Task: estimate the ML-DFT-r2SCAN result for MgGa$_3$Pd$_4$Ca$_2$ [P$\bar{4}$m2].
Answer: reflectance at 450 nm 55.8 %

Q: What does ML-DFT-r2SCAN give for Ga$_2$RhCa$_2$ [C2/m]?
A: The reflectance at 450 nm is 52.6 %.

Task: estimate the ML-DFT-r2SCAN result for ZnCa [Pnma].
Answer: reflectance at 450 nm 64.1 %

Q: What does ML-DFT-r2SCAN give for Mg4TiNb3N8 [P3m1]?
A: The reflectance at 450 nm is 32.9 %.

Q: What does ML-DFT-r2SCAN give for Ni$_2$LaGeAs [I4mm]?
A: The reflectance at 450 nm is 41.4 %.

Task: estimate the ML-DFT-r2SCAN result for CaGeAl$_4$ [Cmcm].
Answer: reflectance at 450 nm 70.4 %

Task: estimate the ML-DFT-r2SCAN result for NiAu$_6$Ru [P4/mmm].
Answer: reflectance at 450 nm 58.3 %

Q: What does ML-DFT-r2SCAN give for Nb$_2$Zr$_5$ [I4/mmm]?
A: The reflectance at 450 nm is 50.6 %.

Q: What does ML-DFT-r2SCAN give for Hf$_2$Si$_2$NiHAu$_2$ [Imm2]?
A: The reflectance at 450 nm is 47.8 %.

Q: What does ML-DFT-r2SCAN give for Nb$_4$C$_3$N [P6$_3$/mmc]?
A: The reflectance at 450 nm is 51.8 %.

Q: What does ML-DFT-r2SCAN give for Mn$_2$ScBSb [I4mm]?
A: The reflectance at 450 nm is 46.1 %.

Q: What does ML-DFT-r2SCAN give for Al3CuIr3Au [Fmm2]?
A: The reflectance at 450 nm is 46.2 %.

Task: estimate the ML-DFT-r2SCAN result for FeRu3Al2 [Cmmm].
Answer: reflectance at 450 nm 49.6 %

Task: estimate the ML-DFT-r2SCAN result for BaY2WTe6 [Pm].
Answer: reflectance at 450 nm 31.6 %

Q: What does ML-DFT-r2SCAN give for Ca$_2$Rh$_4$La$_3$Sb$_2$ [P$\bar{3}$m1]?
A: The reflectance at 450 nm is 47.7 %.

Q: What does ML-DFT-r2SCAN give for AgPtCa$_4$ [P4/mmm]?
A: The reflectance at 450 nm is 60.8 %.

Task: estimate the ML-DFT-r2SCAN result for Sc2PbC [P63/mmc].
Answer: reflectance at 450 nm 44.8 %

Task: estimate the ML-DFT-r2SCAN result for Al$_5$ZnCa$_6$ [Cmmm].
Answer: reflectance at 450 nm 58.6 %

Q: What does ML-DFT-r2SCAN give for Au$_6$W$_2$Ni$_3$Fe [Immm]?
A: The reflectance at 450 nm is 59.0 %.

Task: estimate the ML-DFT-r2SCAN result for AgPd2S3 [P-3m1].
Answer: reflectance at 450 nm 47.7 %

Task: estimate the ML-DFT-r2SCAN result for Bi$_3$ZnCu$_4$Ba$_2$ [P$\bar{4}$m2].
Answer: reflectance at 450 nm 45.5 %

Task: estimate the ML-DFT-r2SCAN result for Al$_3$ScLa$_{12}$ [P4/mmm].
Answer: reflectance at 450 nm 67.5 %

Task: estimate the ML-DFT-r2SCAN result for HfCuRu [P4/nmm].
Answer: reflectance at 450 nm 51.6 %

Q: What does ML-DFT-r2SCAN give for Ir$_3$Cr$_2$Ti$_3$ [P6$_3$/mcm]?
A: The reflectance at 450 nm is 56.5 %.